Estimates, from a fitted model

Columns: ML-estimated static permittivity; ML-estimated enthalpy of formation ΔH_f [eV/atom]; ML-estimated highest phonon frequency [meV]; ML-estimated thermal conductivity κ [W/(m K)]
TcPbO$_{3}$ 90 -1.52 78.2 3.4
Ga$_{0.04}$Fe$_{1.96}$O$_{3}$ 22 -1.72 80.1 10
YbTiNbO$_{6}$ 27 -3.36 109 2.9
PtCrO4 15 -1.33 93.8 14
PSI 11 -0.18 62.9 2.0
orthorhombic BiErO$_{3}$ (Pnma) 36 -2.56 75.9 1.4
K3CaNb5O15 56 -2.86 112 1.6
Ba$_{2}$TbTa$_{0.06}$Nb$_{0.94}$La$_{0.018}$O$_{6.036}$ 41 -3.41 100 2.3
Y$_{2}$SiSe$_{5}$ 14 -1.54 54.4 1.2
K$_{6}$SeS$_{6}$SnO$_{25}$ 6.7 -1.80 152 1.3
Ca0.84Sr0.16MnO3 37 -2.58 90.6 2.8
BiCoS$_{3}$ 27 -0.40 45.5 1.6
SmYO3 21 -3.87 76.3 2.5
La$_{0.46}$Y$_{1.54}$O$_{3}$ 15 -3.89 74.9 4.5
EuNbS$_{4}$ 16 -1.46 51.6 1.8
IrI3 6.8 -0.22 23.5 2.0
Li$_{2}$Nd$_{3}$V$_{3}$Si$_{3}$S$_{19}$ 13 -1.35 73.6 0.9
rhombohedral Li$_{0.26}$VH$_{0.74}$O$_{3}$ (R3c) 14 -2.07 233 2.0
NaGdPdO$_{3}$ 13 -2.25 74.8 3.0
RbTa(SiO3)3 7.3 -3.05 145 2.4
Sr2ZrO4 26 -3.51 81.4 2.8
Tm$_{2}$O$_{2}$(PtN$_{2}$) 18 -2.06 101 6.0
Ta$_{2}$MoO$_{8}$ 36 -2.63 127 3.2
Ba$_{2}$DyNb$_{0.96}$Ta$_{0.04}$Ce$_{0.018}$O$_{6.04}$ 41 -3.42 101 2.6
trigonal Ba$_{5}$V$_{3}$TaO$_{15}$ (P$\bar{3}$m1) 14 -3.10 116 1.5
ZrFe2SiIrO9 16 -2.23 117 4.5
Ca$_{4}$Ta$_{2}$S$_{9}$ 17 -1.78 52.4 1.5
Sm$_{3}$AuS$_{6}$ 18 -1.81 44.8 1.1
Ni$_{9}$As$_{6}$P$_{2}$O$_{29}$ 7.7 -1.60 127 4.0
BeFeSiO$_{4}$(OH) 10 -2.34 263 6.0
Ce$_{2}$NCl$_{2.25}$I$_{0.75}$ 11 -2.39 58.3 1.3
DyCrH3CO7 9 -2.01 370 1.8